* amorphous Ag9Te44S47: ML-r²SCAN+rVV10 (remark: a learned potential made the glass) energy of formation from the elements 0.12 eV per atom
* a-Ge–Sb–Se–S (14 at.% Ge, 50 at.% Sb, 18 at.% Se and 18 at.% S): ML-r²SCAN+rVV10 (remark: a learned potential made the glass) energy of formation from the elements -0.05 eV per atom